Estimates, from a fitted model

For each compound: ML-estimated atomic volume Ω [Å³]; ML-estimated formation enthalpy [eV/at.]; ML-estimated hardness [GPa]
P2Cr2O9: 10.95 -2.32 10.4
Cu0.53Fe0.54Ga0.0205Cr2.0295Se4: 19.80 -0.64 3.35
Cs2CaFe(CN)6: 19.38 -0.37 2.51
Sr4Al3S6F4: 18.80 -2.72 3.69
Mn4Si4B2GeH2O18: 10.55 -2.52 7.1
SmBi7ClO15: 16.42 -1.38 2.89
BaCo3InO4 (barium cobalt indium oxide): 13.83 -1.57 7.0
Ca3Be2As4H10O20: 10.45 -1.88 3.34
Tl2MnSiSe4: 27.3 -0.58 1.13
La3FeN4 (lanthanum iron nitride): 15.93 -1.36 7.6
intermetallic LuTl: 25.1 -0.42 0.79
K2NaWF6 (potassium sodium tungsten fluoride): 15.39 -2.85 1.74
Pcca MgAgP3S9: 22.1 -0.50 1.97
Cs4Hf2TeF16: 18.77 -3.33 1.80
Li4Ce3Si4 (lithium cerium silicide): 20.3 -0.60 5.2
R3m BiSe24I3: 30.2 0.01 0.82